Approximate values: calculated results with some random noise added.

Density functional theory with approximate r2SCAN with HSE06 band edges puts the electron Schottky barrier for GaN(0001̄) with an In overlayer (remark: this method failed its lab check) at about 1.63 eV.
What does approximate r2SCAN with HSE06 band edges give for the electron Schottky barrier of Hf2Si on Si(111), with segregated Ge (remark: this method failed its lab check)? about 0.48 eV.
Note on a MoN(101̄1)/ZnAs(001) stack (remark: this method failed a lab check: a barrier's change between two metals on one substrate): electron Schottky barrier with approximate r2SCAN+rVV10 with HSE06 band edges is about 0.7 eV.
Evaluating the electron Schottky barrier for a Ta(110)/Ge₂Sb₂Te₅(0001) stack (remark: this method failed a lab check: a barrier's change between two metals on one substrate) with approximate r2SCAN+rVV10 with HSE06 band edges gives about 0.0 eV.
With the approximate r2SCAN with HSE06 band edges functional, the electron Schottky barrier for SiGe(001) with a TiIr overlayer (remark: this method failed its lab check) works out to about 0.48 eV.
For AlGaN₂(101̄0) with a Nb₆C₅ overlayer (remark: this method failed its lab check), we find the approximate r2SCAN with HSE06 band edges electron Schottky barrier to be about 1.51 eV.
As for c-BN(001) with a Ti₅Ge₃ overlayer (remark: this method failed its lab check), the electron Schottky barrier with approximate r2SCAN with HSE06 band edges comes out at about 3.4 eV.
The approximate r2SCAN with HSE06 band edges prediction for the electron Schottky barrier of GaN(0001̄) with a TaCo₃ overlayer (remark: this method failed its lab check) is 0.40 eV.
With exchange and correlation described by approximate r2SCAN with hybrid band edges, the conduction-edge offset (insulator relative to the semiconductor) for amorphous Al2Sn2O7 on monolayer WSe2 (remark: a learned potential made the glass; this method failed its lab check) is about -0.9 eV.
For YB12 on CdZnTe2(001) (remark: this method failed its lab check), approximate r2SCAN with HSE06 band edges gives the electron Schottky barrier as about 0.9 eV.
Note that the approximate r2SCAN with HSE06 band edges electron Schottky barrier for W on Ge(110) is 0.5 eV.
What does approximate r2SCAN with HSE06 band edges give for the electron Schottky barrier of PtSi on Si(110), with segregated Sn (remark: this method failed its lab check)? about 0.7 eV.
For the electron Schottky barrier for a Co₂B(101)/Si(110) stack (remark: this method failed a lab check: a barrier's change between two metals on one substrate), the approximate r2SCAN+rVV10 with HSE06 band edges value is 0.61 eV.
Result for Ca5Si3 on Si(110), with segregated Ga (remark: this method failed its lab check), approximate r2SCAN with HSE06 band edges level, electron Schottky barrier: about 0.32 eV.
